| compound | method | remark | electron injection barrier [eV] |
|---|---|---|---|
| film of Pm-3m ThRh<sub>3</sub> (100) on C2/m Lu<sub>2</sub>Si<sub>2</sub>O<sub>7</sub> (010), fit 2 | ML-r2SCAN+rVV10 with HSE06 band edges | this method failed a lab check | 2.7 |
| Pnma Ni3B(010) on Pmc21 AlGaN2(110) [wurtzite (10-10)] | ML-r2SCAN+rVV10 with HSE06 band edges | this method failed a lab check | 2.1 |
| P63/mmc Zr(0001) on P4/nmm BiOBr(001) | ML-r2SCAN+rVV10 with HSE06 band edges | this method failed a lab check | -0.4 |
| film of P-6m2 WN (0001) on F-43m AlP (110) | ML-r2SCAN+rVV10 with HSE06 band edges | this method failed a lab check | 0.5 |
| film of Pbam Ti<sub>9</sub>Se<sub>2</sub> (010) on Fd-3m ZnGa<sub>2</sub>O<sub>4</sub> (100), fit 4 | ML-r2SCAN+rVV10 with HSE06 band edges | this method failed a lab check | 0.4 |
| R-3m PtCoO2(0001) on I4/mcm AgAuF4(101) | ML-r2SCAN+rVV10 with HSE06 band edges | this method failed a lab check | 1.2 |
| film of I4/mcm CuAl<sub>2</sub> (101) on F-43m InP (110) | ML-r2SCAN+rVV10 with HSE06 band edges | this method failed a lab check | 0.3 |
| film of R-3m Bi (01-12) on I4<sub>1</sub>/amd ScVO<sub>4</sub> (110) | ML-r2SCAN+rVV10 with HSE06 band edges | this method failed a lab check | 0.3 |
| film of P6<sub>3</sub>/mmc Zr (0001) on P2<sub>1</sub>/c LaTaO<sub>4</sub> (001) | ML-r2SCAN+rVV10 with HSE06 band edges | this method failed a lab check | 0.7 |
| Pnma TiSi(110) on P-31m InSiTe3(0001) | ML-r2SCAN+rVV10 with HSE06 band edges | this method failed a lab check | 0.1 |
| film of P6/mmm LaZn<sub>5</sub> (10-10) on F-43m GaSb (111)A | ML-r2SCAN+rVV10 with HSE06 band edges | this method failed a lab check | 0.5 |
| film of P6<sub>3</sub>/mmc Hf (10-11) on Pn-3m SiC<sub>2</sub>N<sub>4</sub> (111) | ML-r2SCAN+rVV10 with HSE06 band edges | this method failed a lab check | 2.5 |
| film of Pm-3m SmRh (110) on Fdd2 Sr<sub>3</sub>As<sub>4</sub> (110) | ML-r2SCAN+rVV10 with HSE06 band edges | this method failed a lab check; 4f levels left out | 0.2 |
| Pm-3m CoAl(100) on Fm-3m K2O(111) | ML-r2SCAN+rVV10 with HSE06 band edges | this method failed a lab check | 2.3 |
| film of P4/nmm TaMoN (001) on I4<sub>1</sub>/a SrWO<sub>4</sub> (101) | ML-r2SCAN+rVV10 with HSE06 band edges | this method failed a lab check | 0.7 |
| P6/mmm YSi2(10-10) on R3c BaB2O4(11-20) | ML-r2SCAN+rVV10 with HSE06 band edges | this method failed a lab check | 2.3 |
| film of Fm-3m Pt (111) on P-3m1 La<sub>2</sub>O<sub>2</sub>Se (0001) | ML-r2SCAN+rVV10 with HSE06 band edges | this method failed a lab check | 2.2 |
| film of P6<sub>3</sub>/mmc Hf (0001) on Pnma Sn<sub>2</sub>S<sub>3</sub> (001) | ML-r2SCAN+rVV10 with HSE06 band edges | this method failed a lab check | 0.6 |
| P42/mnm MoO2(100) on I4/mmm Ba2HfS4(001), fit 2 | ML-r2SCAN+rVV10 with HSE06 band edges | this method failed a lab check | 0.7 |
| film of P6<sub>3</sub>/mmc PtSn (10-11) on P4<sub>2</sub>/mnm MgH<sub>2</sub> (100) | ML-r2SCAN+rVV10 with HSE06 band edges | this method failed a lab check | 1.9 |
| Pm-3m LaPd3(111) on P63mc AlN(10-10) | ML-r2SCAN+rVV10 with HSE06 band edges | this method failed a lab check | 3.1 |
| film of P4/mmm CuAu (001) on Fm-3m SrO (100), fit 2 | ML-r2SCAN+rVV10 with HSE06 band edges | this method failed a lab check | 1.5 |
| film of P4/mmm MnPt (110) on P6<sub>3</sub>mc BeO (10-10) | ML-r2SCAN+rVV10 with HSE06 band edges | this method failed a lab check | 5.2 |
| film of Im-3m Fe (100) on C2/c LuNbO<sub>4</sub> (110) | ML-r2SCAN+rVV10 with HSE06 band edges | this method failed a lab check | 1.2 |
| film of Fm-3m Al (111) on Pnma YAlO<sub>3</sub> (001) | ML-r2SCAN+rVV10 with HSE06 band edges | this method failed a lab check | 2.8 |
| I4/mcm Mo5Si3(110) on I4/mmm OsAl2(001) | ML-r2SCAN+rVV10 with HSE06 band edges | this method failed a lab check | 0.4 |
| film of Imm2 Cu<sub>2</sub>GeTe<sub>3</sub> (010) on Imm2 SrSi<sub>6</sub>N<sub>8</sub> (100) | ML-r2SCAN+rVV10 with HSE06 band edges | this method failed a lab check | 1.9 |
| film of P6/mmm LaCu<sub>2</sub> (0001) on R3c Ag<sub>3</sub>AsS<sub>3</sub> (11-20) | ML-r2SCAN+rVV10 with HSE06 band edges | this method failed a lab check | 0.9 |
| R-3m Bi(01-12) on P-3m1 CaMg2As2(10-11) | ML-r2SCAN+rVV10 with HSE06 band edges | this method failed a lab check | 1.4 |
| film of P6<sub>3</sub>/mmc Zn (0001) on F-43m AlAs (111)B, fit 3 | ML-r2SCAN+rVV10 with HSE06 band edges | this method failed a lab check | 1.1 |
| film of Pm-3m ZrRu (100) on Pnma YF<sub>3</sub> (010) | ML-r2SCAN+rVV10 with HSE06 band edges | this method failed a lab check | 2.9 |
| Cmcm Pd3S(001) on P21/c La2SiO5(010) | ML-r2SCAN+rVV10 with HSE06 band edges | this method failed a lab check | 3.2 |